Surrogate-model predictions

At the ML-estimated r2SCAN+rVV10 level, Ni(111) on TiO2-ended SrTiO3(001) (cubic perovskite structure) (remark: this method failed a lab check: a work of adhesion's change between two substrates) shows a work of separation of 1.55 J/m². At the ML-estimated r2SCAN+rVV10 level, ThOSe(001) (P4/nmm) covered by MoSe<sub>2</sub>(0001) (P6<sub>3</sub>/mmc) shows a work of separation of 0.28 J/m². At the ML-estimated r2SCAN+rVV10 level, Im-3m W(100) on Cmcm CsCuO(010) (remark: this method failed a lab check: work of separation) shows a work of separation of 0.56 J/m². At the ML-estimated r2SCAN+rVV10 level, I4/mmm Ba2SnO4(001) on I-42d MgSiAs2(101) shows a work of separation of 0.84 J/m². According to ML-estimated r2SCAN+rVV10, Y<sub>2</sub>BiO<sub>2</sub>(103) (I4/mmm) covered by Mo<sub>2</sub>N(100) (I4<sub>1</sub>/amd) has a work of separation of 1.96 J/m². According to ML-estimated r2SCAN+rVV10, potassium hexachloroplatinate (100) (Fm-3m) deposited on barium hexafluorotitanate (01-12) (R-3m) has a work of separation of 0.18 J/m². According to ML-estimated r2SCAN+rVV10, ZnTe(100) (F-43m) covered by Cr<sub>3</sub>C<sub>2</sub>(001) (Pnma) (remark: this method failed a lab check: work of separation) has a work of separation of 1.86 J/m². According to ML-estimated r2SCAN+rVV10, CoGa<sub>3</sub>(100) (P4<sub>2</sub>/mnm) covered by YGe<sub>3</sub>(010) (Cmcm) has a work of separation of 2.34 J/m². According to ML-estimated r2SCAN+rVV10, Al<sub>2</sub>O<sub>3</sub>(01-12) (R-3c) covered by LiPb(10-11) (R-3m) (remark: this method failed a lab check: work of separation) has a work of separation of 1.59 J/m². According to ML-estimated r2SCAN+rVV10, Hf(0001) on Ti-ended Ti2AlN(0001) (211 MAX structure) (remark: this method has passed no lab check, and failed one on pairs that react) has a work of separation of 4.43 J/m². At the ML-estimated r2SCAN+rVV10 level, KHoS<sub>2</sub>(10-14) (R-3m) covered by Ni<sub>3</sub>Se<sub>2</sub>(10-11) (R32) (remark: this method failed a lab check: work of separation) shows a work of separation of 0.96 J/m². According to ML-estimated r2SCAN+rVV10, Mo<sub>2</sub>N(001) (I4<sub>1</sub>/amd) covered by Na(110) (Im-3m) has a work of separation of 1.18 J/m². According to ML-estimated r2SCAN+rVV10, P6/mmm NbAu2(10-10) on P63/mmc Na3Sb(10-10) (remark: this method failed a lab check: work of separation) has a work of separation of 1.61 J/m². At the ML-estimated r2SCAN+rVV10 level, Ca<sub>2</sub>Sn(100) (Pnma) covered by TaN(100) (Fm-3m) (remark: this method failed a lab check: work of separation) shows a work of separation of 0.96 J/m². At the ML-estimated r2SCAN+rVV10 level, PbTi<sub>3</sub>O<sub>7</sub>(001) (P2<sub>1</sub>/m) covered by ZnSe(111)B (F-43m) shows a work of separation of 0.97 J/m². According to ML-estimated r2SCAN+rVV10, BAs(110) (F-43m) covered by NbIr(100) (P4/mmm) (remark: this method failed a lab check: work of separation) has a work of separation of 3.57 J/m².